{"formula": "ZnCO3", "sg": "R-3c", "case": "interstitial H", "xc": "ML-HSE06 hybrid DFT", "remark": "further charges may be stable", "(+/0) level relative to the valence band maximum [eV]": 3.74}
{"formula": "LuNbS4", "sg": "#88", "case": "Nb-on-Lu antisite defect (NbLu)", "xc": "ML-HSE06 hybrid DFT", "remark": "further charges may be stable", "(+/0) level relative to the valence band maximum [eV]": 0.92}